crystal  space group  system  method  frequency below which heat is carried (50%) [cm-1]
Tb$_{2}$Cu(SO$_{4}$)$_{2}$(TeO$_{3}$)$_{2}$  P-1, No. 2  temp. 300 K  ML-DFT-r2SCAN  44.9
AgZnGaS3  I-42d  at 300 K  ML-DFT-r2SCAN  31.1
o-phosphoric anhydride  -  temp. 300 K  ML-DFT-r2SCAN  91
Y$_{2}$UPPtO$_{10}$  P-1, No. 2  temp. 300 K  ML-DFT-r2SCAN  54.1
Ba$_{2}$ZnSe$_{3}$  Pnma, No. 62  temp. 300 K  ML-r2SCAN+rVV10  36.6
TlNb3O8  C2/m  at 300 K  ML-r2SCAN+rVV10  108
BaAu$_{2}$F$_{7}$  C2/c, No. 15  temp. 300 K  ML-DFT-r2SCAN  31.3
Hg$_{3}$ZnS$_{4}$  Pmn2$_{1}$, No. 31  temp. 300 K  ML-r2SCAN+rVV10  29.8
trirutile-type magnesium bismuthate  -  temp. 300 K  ML-DFT-r2SCAN  60.5
Ba3MgTe2S2  P1  at 300 K  ML-DFT-r2SCAN  31.1
Mg2SeS  R-3m  at 300 K  ML-DFT-r2SCAN  87.7
FrPaOS$_{2}$  P2$_{1}$/m, No. 11  temp. 300 K  ML-r2SCAN+rVV10  34.1
BaMgO$_{2}$  P3$_{1}$21, No. 152  temp. 300 K  ML-DFT-r2SCAN  43.3
Ca$_{2}$MnN$_{2}$  I4/mmm, No. 139  temp. 300 K  ML-DFT-r2SCAN  96
YCu$_{2}$ScS$_{4}$  Cc, No. 9  temp. 300 K  ML-r2SCAN+rVV10  38.5
Sr2GaGeN  P21/m  at 300 K  ML-r2SCAN+rVV10  50.9
MgSiN2  Pna21  at 300 K  ML-DFT-r2SCAN  110
Ca$_{3}$Rh(CN)$_{3}$  P2, No. 3  temp. 300 K  ML-DFT-r2SCAN  52.0
InCr2VO6  R3  at 300 K  ML-r2SCAN+U  72.4
Hf$_{2}$Co$_{4}$SnSe$_{14}$  P1, No. 1  temp. 300 K  ML-r2SCAN+rVV10  34.5
Y$_{2}$Zn$_{2}$O$_{5}$  Pc, No. 7  temp. 300 K  ML-DFT-r2SCAN  53.0
KPdPO4  P42/mnm  at 300 K  ML-r2SCAN+rVV10  60.0
K$_{3}$BSe$_{3}$  P2$_{1}$3, No. 198  temp. 300 K  ML-r2SCAN+rVV10  26.0
ZnGa$_{2}$Se$_{2}$S$_{2}$  C2, No. 5  temp. 300 K  ML-r2SCAN+rVV10  44.0
NaAuSe  Cmcm, No. 63  temp. 300 K  ML-r2SCAN+rVV10  31.5
Hg$_{3}$AsSe$_{4}$Br  P6$_{3}$mc, No. 186  temp. 300 K  ML-r2SCAN+rVV10  17.8
RaLaCuS3  Cmcm  at 300 K  ML-r2SCAN+rVV10  40.4
YAsO3  R3m  at 300 K  ML-DFT-r2SCAN  45.9
K$_{2}$HfGe$_{2}$O$_{7}$  C2/c, No. 15  temp. 300 K  ML-DFT-r2SCAN  51.4
SnTiO$_{3}$  P4mm, No. 99  temp. 300 K  ML-DFT-r2SCAN  64.6
NaAlS2  R-3m  at 300 K  ML-DFT-r2SCAN  128
La$_{3}$Cd$_{4}$Te$_{2}$Se$_{2}$O$_{4}$  P-6m2, No. 187  temp. 300 K  ML-DFT-r2SCAN  44.6